# Machine-learning estimates (not simulated directly)

## MoNb₂O₈ (P1), Ti_{Nb}
ML-HSE06 results
remark: further charges may be stable
(0/+1) charge transition level above the VBM: 0.89 eV

## Ta₄₂N₂₈H₃₀ glass (at.%, 2.331 g/cm3)
ML-r2SCAN results
remark: a learned potential made the glass
εs: 16.3

## Ni₃In₁₃Ti₄MgC₈ (P6̄m2)
ML-HSE06 results
predicted band gap Eg: 0.00 eV

## Mg5Si6B8O29 (P21212), N on O's site
ML-r2SCAN with HSE06 band edges results
remark: further charges may be stable
acceptor ionization energy (−1/0): 2.73 eV

## TiO₂–La₂O₃–Ta₂O₅ glass (56.1 mol% TiO₂, 24.5 mol% La₂O₃, 19.4 mol% Ta₂O₅)
ML-r2SCAN+rVV10 results
remark: a learned potential made the glass
Young's modulus E: 95 GPa

## Tl₂BaS₄ (I4̄2m)
ML-r2SCAN results
r2SCAN-calculated ε_inf: 6.31

## Mg3HgBr8 (P-31c)
ML-r2SCAN+rVV10 results
shear modulus G: 10.1 GPa

## C₃₆H₁₃Si₅₁ glass (2.383 g/cm3)
ML-r2SCAN+rVV10 results
remark: a learned potential made the glass
Young's modulus E: 168 GPa

## GaAlP2 (R3m), Mg on Ga's site, in the growth that favours it most
ML-r2SCAN with HSE06 band edges results
remark: further charges may be stable
defect formation energy with EF halfway between the VBM and CBM: 0.56 eV

## AlN(101̄0) covered by MoSi₂
ML-r2SCAN with HSE06 band edges results
remark: this method failed a lab check
Schottky barrier Φn: 2.31 eV

## P4̄m2 HgCdTe₂(001) [zincblende (100)] with a P6/mmm YGa₂(0001) overlayer
ML-r2SCAN+rVV10 with HSE06 band edges results
remark: this method failed a lab check
Schottky barrier Φn: -0.45 eV

## LaScO₃/BiAlO₃ heterojunction, pseudomorphic on NdGaO₃(001)
an ML model of a dielectric-dependent hybrid+SOC results
remark: this method failed a lab check
electron barrier from LaScO₃ into BiAlO₃: -2.69 eV